Surrogate-model predictions

{"compound": "wurtzite ZnO", "space_group": "P63mc", "system": "Se-on-O substitution paired with F on the O sublattice at nearest-neighbour distance", "method": "ML-estimated HSE06", "E_B (neutral) [eV]": 0.08}
{"compound": "wurtzite AlN", "system": "Sr_Al-N_i complex", "method": "ML-estimated HSE06", "remark": "shallow levels aren't counted", "E_C − ε(+2/+1) [eV]": 4.55}
{"compound": "alpha-GaN", "system": "interstitial F next to interstitial Li", "method": "estimated HSE06", "defect-pair binding energy for F_i(-1) + Li_i(+1) → F_i–Li_i(0) [eV]": 0.91}
{"compound": "diamond-cubic Ge", "space_group": "Fd-3m", "system": "C_Ge-Na_i pair", "method": "surrogate HSE06", "binding energy evaluated at the valence band's top [eV]": -0.13}
{"compound": "SnO", "space_group": "P4/nmm", "system": "interstitial tantalum diffusion, tetragonal, charge +2", "method": "ML-predicted HSE06", "migration barrier [eV]": 1.01}
{"compound": "zinc-blende InP", "system": "one Ca atom in place of a host In atom adjacent to La occupying one In site", "method": "ML-estimated HSE06", "stabilization energy of the pair in Ca_In(-1) + La_In(0) → Ca_In–La_In(-1) [eV]": -0.04}
{"compound": "CuAu-I ordered InGaAs2", "space_group": "P-4m2", "system": "1NN complex of La occupying one In site with Li on the In sublattice, an ordered alloy", "method": "ML-predicted HSE06", "equilibrium binding energy at the conduction band's bottom [eV]": 0.07}
{"compound": "α-Al2O3", "system": "Ni at an interstitial site directly beside one N atom in an interstitial position", "method": "ML-HSE06", "remark": "shallow levels aren't counted", "thermodynamic +2/+1 level above the valence band [eV]": 2.3}
{"compound": "beta-Si3N4", "system": "In occupying one Si site directly beside the La_Si substitutional defect", "method": "ML-estimated HSE06", "remark": "shallow levels aren't counted", "transition level above valence band (-1/-2) [eV]": 1.99}
{"compound": "BN", "space_group": "F-43m", "system": "Cu on B's site next to O on N's site", "method": "ML-estimated HSE06", "complex binding energy for total charge -1 [eV]": 3.04}
{"compound": "diamond cubic Si", "space_group": "Fd-3m", "system": "P on the Si site next to interstitial Cu", "method": "surrogate HSE06", "binding energy (positive if they attract) (P_Si(+1) + Cu_i(+1) → P_Si–Cu_i(+2)) [eV]": -0.46}
{"compound": "SrTiO3", "system": "interstitial Al [+3], tetragonal", "method": "ML-r2SCAN", "kinetic barrier to long-range diffusion [eV]": 0.8}